Surrogate-model predictions

## monoclinic HfO2, complex of Si replacing O and a Cu interstitial
ML-predicted HSE06 results
pairing energy (Si_O²⁺ + Cu_i⁺ ⇌ (Si_O-Cu_i)³⁺, positive means attraction): 0.54 eV

## wurtzite AlN in P63mc, complex of Sn replacing Al and an Al monovacancy
ML-HSE06 results
remark: shallow levels aren't counted
(2−/−) charge transition level above the VBM: 2.4 eV

## α-Al2O3 in R-3c, Cl on O's site next to interstitial Be
ML-predicted HSE06 results
remark: shallow levels aren't counted
(−/+) charge transition level below the CBM: 0.5 eV

## zinc-blende GaAs in F-43m, Sc on Ga's site next to Si on Ga's site
estimated HSE06 results
pairing energy (Sc_Ga⁰ + Si_Ga⁺ ⇌ (Sc_Ga-Si_Ga)⁺, positive means attraction): 0.03 eV

## zinc-blende ZnS in F-43m, Ca on Zn's site next to W on Zn's site
ML-estimated HSE06 results
pairing energy (Ca_Zn⁰ + W_Zn²⁺ ⇌ (Ca_Zn-W_Zn)²⁺, positive means attraction): 0.12 eV

## monoclinic ZrO2 in P21/c, I on O's site next to interstitial C
ML-predicted HSE06 results
remark: shallow levels aren't counted
(−/+) charge transition level above the VBM: 3.36 eV

## ordered Hf0.5Zr0.5O2 in Pc, complex of La replacing Zr and a Li interstitial, atomically ordered alloy
ML-predicted HSE06 results
remark: shallow levels aren't counted
(2−/0) charge transition level above the VBM: 5.24 eV

## 4H-SiC in P63mc, In on C's site next to a vacancy of Si
ML-estimated HSE06 results
pairing energy (In_C⁻ + V_Si⁻ ⇌ (In_C-V_Si)²⁻, positive means attraction): 3.68 eV